Estimated by a model fitted to DFT

When a single Fe atom replacing Al in the first coordination shell of Fe at an interstitial site in wurtzite AlN is calculated with surrogate HSE06, the binding energy (positive if they attract) (Fe_Al(0) + Fe_i(+1) → Fe_Al–Fe_i(+1)) is 0.61 eV. When substitutional C on the N site adjacent to B at a site normally held by Si in β-Si3N4 is calculated with surrogate HSE06, the binding energy (positive if they attract) (B_Si(-1) + C_N(+1) → B_Si–C_N(0)) is 1.58 eV.